ML-r2SCAN predicts that C16H15ClN2OS (space group P-1, No. 2) has an electronic dielectric permittivity ε_el (r2SCAN meta-GGA) of 3.09.
ML-r2SCAN+rVV10 gives TlMg7Hg7MoSe8Te8 (space group Pm, No. 6) a modulus of elasticity in shear of 11.6 GPa.
ML-HSE06 predicts that the (010) surface of CdZn2S3 (space group Cc) (from the bulk band edges) has a VBM depth below vacuum of 6.68 eV.
ML-r2SCAN and PBEsol+U gives SrLa2Nb2WO12 (space group P21/c, No. 14) a high-frequency relative permittivity of 4.58.
ML-r2SCAN+rVV10 with HSE06 band edges gives Sb (0001)/SnO2-ended BaSnO3 (001) (cubic perovskite structure) an n-type Schottky barrier height of 0.13 eV.
ML-HSE06 gives Ba3CoGaO6 (space group R-3c) an estimated band gap of 4.32 eV.
ML-r2SCAN predicts that glassy gallium zinc oxide (Ga0.54Zn0.46O1.27) (remark: a learned potential made the glass) has a DC dielectric constant of 11.9.
ML-r2SCAN predicts that a Pt2Ge5(001) slab (space group C2/c, No. 15) has a work function φ of 4.62 eV.
ML-r2SCAN predicts that GaCrAs2 (space group Pmc21) has a bulk modulus of 74 GPa.
ML-r2SCAN+rVV10 with HSE06 band edges predicts that a Bi3Se4 (0001) (R-3m)/ZrS2 (0001) (P-3m1) stack (remark: this method failed a lab check) has an n-type Schottky barrier height of 0.27 eV.
ML-r2SCAN+rVV10 with HSE06 band edges gives MoSSe monolayer (Se side down) supported on CoSi2 (110) (remark: this method failed a lab check) an n-type Schottky barrier height of 0.82 eV.
ML-BEEF-vdW, on RPBE's structures predicts that an Er2Co7B3(21-30) slab (space group P6/mmm, No. 191) has a H adsorption energy (BEEF-vdW) of -0.85 eV.